Estimated by a model fitted to DFT

## Pbcn V$_{2}$C(010) covered by P6$_{3}$/mmc Hf$_{2}$S(0001)
ML-r2SCAN+rVV10 results
work of separation: 4.8 J/m²

## P6$_{4}$22 TaSi$_{2}$(0001) covered by P4/mmm FePt(001)
ML-r2SCAN+rVV10 results
work of separation: 5 J/m²

## Fm$\bar{3}$m Pd(111) covered by Im$\bar{3}$m Ir$_{3}$Ge$_{7}$(110)
ML-r2SCAN+rVV10 results
work of separation: 3.5 J/m²

## I4/mmm TiAl$_{3}$(001) covered by I4/mmm In(001)
ML-r2SCAN+rVV10 results
work of separation: 2.2 J/m²

## Im$\bar{3}$m Ta(110) covered by Pnnm Ti$_{2}$Se(110)
ML-r2SCAN+rVV10 results
work of separation: 3.7 J/m²

## Pca2$_{1}$ ZrO$_{2}$(110) covered by I4/mmm TiGa$_{3}$(112)
ML-r2SCAN+rVV10 results
remark: this method failed a lab check: work of separation
work of separation: 1.5 J/m²

## lithiophosphate-structured Li$_{3}$PO$_{4}$(010)/Co(0001) interface
ML-r2SCAN+rVV10 results
remark: this method failed a lab check: a work of adhesion's change between two substrates
work of separation: 0.7 J/m²

## Pm-3n V3Si(111) on P-62m Pd2Si(0001)
ML-r2SCAN+rVV10 results
work of separation: 4.7 J/m²

## P6$_{3}$/mmc Tm(0001) covered by Pm$\bar{3}$n V$_{3}$Sb(111)
ML-r2SCAN+rVV10 results
work of separation: 3.3 J/m²

## Pm$\bar{3}$m ZrIr$_{3}$(111) covered by R$\bar{3}$m PdCoO$_{2}$(01$\bar{1}$5)
ML-r2SCAN+rVV10 results
work of separation: 3 J/m²

## P$\bar{4}$3m Cu$_{3}$NbSe$_{4}$(110) covered by Cmcm ScGe(010)
ML-r2SCAN+rVV10 results
remark: this method failed a lab check: work of separation
work of separation: 1 J/m²

## anti-CdI2-structured Nb$_{2}$C(0001)/Ru(0001) interface
ML-r2SCAN+rVV10 results
remark: this method has passed no lab check, and failed one on pairs that react
work of separation: 5.8 J/m²

## I4/mcm Ta$_{5}$Ge$_{3}$(110) covered by P6/mmm FeSn(10$\bar{1}$0)
ML-r2SCAN+rVV10 results
work of separation: 3 J/m²

## Fm-3m InTe(100) on P6/mmm ZrB2(10-11)
ML-r2SCAN+rVV10 results
work of separation: 1.5 J/m²

## Fm$\bar{3}$m Ni(100) covered by I4/mmm TiGa$_{3}$(001)
ML-r2SCAN+rVV10 results
work of separation: 4.2 J/m²

## Fm-3m Au(111) on Pnma ZrGe(001)
ML-r2SCAN+rVV10 results
work of separation: 2.3 J/m²

## Fdd2 Au$_{2}$O$_{3}$(110) covered by Fm$\bar{3}$m CaS(100)
ML-r2SCAN+rVV10 results
work of separation: 2.5 J/m²

## Fm-3m PbSe(100) on P-31m CdAs2O6(10-10)
ML-r2SCAN+rVV10 results
work of separation: 0.7 J/m²

## P2$_{1}$3 CoSi(110) covered by Fd$\bar{3}$m YRh$_{2}$(110)
ML-r2SCAN+rVV10 results
work of separation: 3.8 J/m²

## Fm$\bar{3}$m Li$_{3}$Sb(110) covered by P2/c ScNbO$_{4}$(11$\bar{1}$)
ML-r2SCAN+rVV10 results
work of separation: 0.9 J/m²

## Li(110) on OsB2(110) (ruthenium diboride structure)
ML-r2SCAN+rVV10 results
remark: this method has passed no lab check, and failed one on pairs that react
work of separation: 2.7 J/m²

## R$\bar{3}$ ZnGeO$_{3}$(0001) covered by Cmcm Ca$_{3}$VN$_{3}$(010)
ML-r2SCAN+rVV10 results
work of separation: 2 J/m²

## P4/mmm Ba$_{2}$Nb$_{5}$O$_{9}$(001) covered by Pnma PtSi(100)
ML-r2SCAN+rVV10 results
work of separation: 1.6 J/m²

## Fm-3m TiN(100) on Fd-3m LuRh2(100)
ML-r2SCAN+rVV10 results
work of separation: 2.1 J/m²